A fitted model's guesses for known or invented materials

When Zn₄LaCa (Immm, No. 71) is calculated with ML-r2SCAN, the elastic shear modulus is 23.0 GPa.

When VBa₂Ge₂O₈ (P4bm, No. 100) is calculated with ML-r2SCAN, the elastic shear modulus is 37.0 GPa.

When AlZn₄O₅ (I4̄, No. 82) is calculated with ML-r2SCAN, the elastic shear modulus is 43.0 GPa.

We ran ML-r2SCAN on Cu3Pd3S8 (R-3m) and found that its elastic shear modulus is 30.8 GPa.